- Fe(100)/1L MoSi2N4 junction: ML-r2SCAN+rVV10 with HSE06 band edges (remark: this method failed a lab check) electron injection barrier -0.09 eV
- NaGa5S8 [Cmc21]: ML-r²SCAN ε∞ (r2SCAN) 5.06
- Ga2AsSb(001) contacted by AuPb2: ML-r2SCAN with HSE06 band edges (remark: this method failed a lab check) electron injection barrier 0.26 eV
- (110) LiCo2S4 surface [Fd-3m]: ML-r²SCAN electron work function 5.42 eV
- a-B0.39Si0.32Ti0.29O1.805: ML-r2SCAN+rVV10 (remark: a learned potential made the glass) ρ 2.49 g/cm³
- amorphous Ge48As17Se35: ML-r2SCAN with HSE06's shift (remark: a learned potential made the glass; this method failed a lab check) estimated band gap energy by the Tauc method 0.65 eV
- ZnS(001) contacted by Nb3Ge: ML-r²SCAN energy per unit interface area 0.39 J m-2
- Ti2AlN(0001) on top of AlN(0001)A: ML-r2SCAN+rVV10 (remark: this method failed a lab check) work of separation per unit area 4.78 J m-2
- copper containing dissolved arsenic at 500 kelvin: ML-r²SCAN GB segregation free energy -0.62 eV
- a-(Al2O3)0.538(HfO2)0.277(SrO)0.185: ML-r2SCAN+rVV10 (remark: a learned potential made the glass) Young's modulus 129 GPa
- a-(MgO)0.52(SiO2)0.324(Al2O3)0.156: an ML model of a learned potential ρ 2.73 g/cm³
- Ce3SBr7 [P3m1]: ML-r2SCAN+U+rVV10 hole effective mass 35 m₀
- BeV gate on Al2O3: ML-r²SCAN (remark: a learned potential made the glass; this method failed a lab check) EWF 3.82 eV
- ZnO(000-1) contacted by NbCr2: ML-r²SCAN energy per unit interface area -1.25 J m-2
- 2L-TiVSe4: ML-r2SCAN+rVV10 (remark: this method failed a lab check) separation energy per unit area 0.349 J m-2
- Pm-3m YZn(110) on Pbcn CaNb2O6(100): ML-r2SCAN+rVV10 with HSE06 band edges (remark: this method failed a lab check) electron injection barrier 0.62 eV
- (101) Mg2Sn3Ta2O13 surface [P-1]: ML-r²SCAN valence band maximum below the vacuum level 7.21 eV
- K2NaYGa2As4 [P2_1], vacant Na site (Va_Na): ML-r2SCAN+rVV10 with HSE06 band edges (remark: further charges may be stable) trap level Et − Ev (0/-) 0.03 eV
- (100) Ti7MoC8 surface [Fm-3m]: an ML model of the study of adsorption in HSE06+D4 (starting from r2SCAN's structures) oxygen adsorption energy E_ads at the HSE06-D4 level 0.24 eV
- a-Hf0.52Sr0.42Y0.06O0.96N0.39: ML-r2SCAN with HSE06's shift (remark: a learned potential made the glass; this method failed a lab check) estimated band gap energy by the Tauc method 3.59 eV
- a-(SiO2)0.844(Y2O3)0.156: ML-r2SCAN with HSE06's shift (remark: a learned potential made the glass; this method failed a lab check) estimated band gap energy by the Tauc method 6.58 eV
- RuRhAu2 [R3m]: ML-r²SCAN formation energy per atom 0.11 eV atom⁻¹
- SrAgP [P-62m], antisite Sr on the Ag sublattice (Sr_Ag): ML-HSE (remark: further charges may be stable) trap level Et − Ev (+/0) 0.21 eV
- (001) (H3O)AsF6 surface [P-1]: ML-r2SCAN+rVV10 valence band maximum below the vacuum level 9.85 eV